Estimates for ideal, clean interfaces

formula & method & remark & work of separation [J/m²] \\
\hline
rhombohedral gallium oxide (0001)/rhombohedral Y6WO12 (10-11) & ML-estimated r2SCAN+rVV10 & - & 2.3 \\
trigonal silicon ditelluride (0001)/tetragonal copper indium diselenide (101) & ML-estimated r2SCAN+rVV10 & this method failed a lab check: work of separation & 0.31 \\
cubic HoHg (111)/hexagonal LaGa2 (0001) & ML-estimated r2SCAN+rVV10 & - & 2.44 \\
monoclinic tantalum triselenide (001)/silica (100) [P4_12_12] & ML-estimated r2SCAN+rVV10 & this method failed a lab check: work of separation & 1.15 \\
orthorhombic copper monotelluride (001)/hexagonal aluminum nitride (0001)A & ML-estimated r2SCAN+rVV10 & this method failed a lab check: work of separation & 0.26 \\
Cmmm BiTi8O7(010) on Fm-3m RbI(100) & ML-estimated r2SCAN+rVV10 & this method failed a lab check: work of separation & 0.42 \\
P63/mmc Ti2GaN(0001) on Fddd RuAl2(001) & ML-estimated r2SCAN+rVV10 & this method failed a lab check: work of separation & 4.38 \\
I4/mcm Hf2Si(001) on Pm-3m LiTl(100) & ML-estimated r2SCAN+rVV10 & - & 2.55 \\
P4/mmm NbIr(110) on I4/mcm RbN3(001) & ML-estimated r2SCAN+rVV10 & this method failed a lab check: work of separation & 1.39 \\
orthorhombic Y3Ge4 (001)/orthorhombic platinum silicide (101) & ML-estimated r2SCAN+rVV10 & - & 2.28 \\
Fm-3m TaC(100) on I4/mmm ZrH2(112) & ML-estimated r2SCAN+rVV10 & - & 2.15 \\
hexagonal Zr3Al3C5 (0001)/cubic Co2FeAl (100) & ML-estimated r2SCAN+rVV10 & - & 3.83 \\